Estimates from a network trained on simulations for possibly hypothetical materials.

| compound | space group | functional | ε_2 at 0.5 eV excluding the intraband (Drude) term |
|---|---|---|---|
| orthorhombic tantalum nickel germanide (Ta₃Ni₄Ge₄) | Immm | ML-DFT-r2SCAN | 54 |